# A fitted model's guesses for known or invented materials

| Compound | Method | Remark | Electron barrier from the first layer into the second [eV] |
|---|---|---|---|
| Al0.625Ga0.375As0.875Sb0.125/In0.0625Al0.4375Ga0.5As0.375P0.625 heterostructure, (001) orientation, at the in-plane lattice constant of GaAs | ML-HSE06 + SOC | this method failed a lab check | -0.1 |
| Cd0.6875Mg0.3125S0.4375Se0.5625/InxAl1−xAs (x = 0.125) heterostructure, (001) orientation, at the in-plane lattice constant of InP | ML-HSE06 + SOC | this method failed a lab check | 0.6 |
| In0.5Ga0.5As0.9375Sb0.0625/In0.5625Al0.4375As0.125P0.875 heterostructure, (001) orientation, at the in-plane lattice constant of Al0.4375Ga0.5625As | ML-HSE06 + SOC | this method failed a lab check | 0.6 |
| Al0.0625Ga0.9375As0.5625Sb0.4375/Hg0.0625Zn0.9375S0.6875Te0.3125 on Zn0.4375Mg0.5625S0.6875Te0.3125(110) | ML-HSE06 + SOC | this method failed a lab check | -0.2 |
| Al0.1875Ga0.8125As/In0.625Al0.375As0.9375P0.0625 on GaAs(001) | ML-HSE06 + SOC | this method failed a lab check | -0.2 |
| Hg0.25Zn0.25Mg0.5Se/Al0.875Ga0.125P0.5625Sb0.4375 heterostructure, (110) orientation, at the in-plane lattice constant of Ge | ML-HSE06 + SOC | this method failed a lab check | 0.3 |
| GaN/In0.0625Al0.5625Ga0.375As0.3125P0.6875 heterostructure, (001) orientation, at the in-plane lattice constant of GaSb | ML-HSE06 + SOC | this method failed a lab check | 0.1 |
| In0.75Ga0.25As0.875Sb0.125/CdxMg1−xS (x = 0.5) heterostructure, (001) orientation, at the in-plane lattice constant of InP | ML-HSE06 + SOC | this method failed a lab check | 0.7 |
| In0.8125Ga0.1875As0.6875P0.3125/GaAs on In0.625Al0.375As(001) | ML-HSE06 + SOC | this method failed a lab check | 0.2 |
| Hg0.125Cd0.6875Mg0.1875Te/Hg0.125Mg0.875Te on CdTe(001) | ML-HSE06 + SOC | this method failed a lab check | 0.6 |
| Zn0.4375Mg0.5625S0.875Se0.125/ZnxCd1−xSe (x = 0.8125) heterostructure, (001) orientation, at the in-plane lattice constant of Ge0.9Sn0.1 | ML-HSE06 + SOC | this method failed a lab check | -0.5 |
| InxAl1−xP (x = 0.6875)/AlxGa1−xAs (x = 0.6875) heterostructure, (110) orientation, at the in-plane lattice constant of GaAs | ML-HSE06 + SOC | this method failed a lab check | 0.1 |
| In0.875Al0.125As0.9375P0.0625/InP on GaSb(110) | ML-HSE06 + SOC | this method failed a lab check | 0.1 |
| GaAs/AlAs1−xSbx (x = 0.5625) heterostructure, (001) orientation, at the in-plane lattice constant of Si0.0625Ge0.9375 | ML-HSE06 + SOC | this method failed a lab check | 0.1 |
| Al0.9375Ga0.0625As0.5625P0.4375/Al0.5Ga0.5As0.75P0.25 heterostructure, (001) orientation, at the in-plane lattice constant of GaAs | ML-HSE06 + SOC | this method failed a lab check | 0.3 |
| In0.125Al0.8125Ga0.0625N/AlxGa1−xN (x = 0.9375) heterostructure, (0001) orientation, at the in-plane lattice constant of GaN | ML-HSE06 + SOC | this method failed a lab check | 0.7 |